Machine-learning estimates, not calculations

## Cmcm ZrGe2(010) on F-43m GaAs(100)
ML-r2SCAN+rVV10 results
remark: this method failed a lab check: work of separation
W$_{sep}$: 1.72 J/m^2

## Cmcm YSi(010) on P42/mnm Ti2N(110)
ML-r2SCAN+rVV10 results
W$_{sep}$: 2.04 J/m^2

## Cu$_{3}$Sn(021)/CoSn(10$\bar{1}$0)
ML-r2SCAN+rVV10 results
W$_{sep}$: 2.7 J/m^2

## AlB$_{2}$(10$\bar{1}$1)/SrBiO$_{3}$(10$\bar{1}$)
ML-r2SCAN+rVV10 results
remark: this method failed a lab check: work of separation
W$_{sep}$: 3.61 J/m^2

## NbTe$_{4}$(100)/CaIr$_{2}$P$_{2}$(10$\bar{1}$0)
ML-r2SCAN+rVV10 results
remark: this method failed a lab check: work of separation
W$_{sep}$: 1.33 J/m^2

## HfSiO$_{4}$(101)–V(110) interface
ML-r2SCAN+rVV10 results
remark: this method failed a lab check: a work of adhesion's change between two substrates
W$_{sep}$: 2.03 J/m^2

## P213 RhSi(100) on I4/mmm TaNi2(001)
ML-r2SCAN+rVV10 results
W$_{sep}$: 3.92 J/m^2

## Hf$_{3}$AlN(001)/BeTe(100)
ML-r2SCAN+rVV10 results
remark: this method failed a lab check: work of separation
W$_{sep}$: 1.93 J/m^2

## Ba(110) on HfC(110) (rock salt structure)
ML-r2SCAN+rVV10 results
remark: this method has passed no lab check, and failed one on pairs that react
W$_{sep}$: 2.29 J/m^2

## YH$_{2}$(111)/Mo(110)
ML-r2SCAN+rVV10 results
W$_{sep}$: 2.58 J/m^2

## NiB(010)/Au(110)
ML-r2SCAN+rVV10 results
W$_{sep}$: 2.73 J/m^2

## NbSe$_{2}$(0001)/VIr$_{3}$(111)
ML-r2SCAN+rVV10 results
W$_{sep}$: 1.82 J/m^2

## Ti$_{2}$InN(0001)/BaH$_{2}$(001)
ML-r2SCAN+rVV10 results
remark: this method failed a lab check: work of separation
W$_{sep}$: 1.53 J/m^2

## TaIrTe$_{4}$(001)/Ag$_{3}$AsS$_{4}$(010)
ML-r2SCAN+rVV10 results
remark: this method failed a lab check: work of separation
W$_{sep}$: 0.4 J/m^2

## SrTl(110)/Ir(110)
ML-r2SCAN+rVV10 results
W$_{sep}$: 3.09 J/m^2

## P63/mmc Re(0001) on P63/mmc NbSe2(0001)
ML-r2SCAN+rVV10 results
W$_{sep}$: 1.97 J/m^2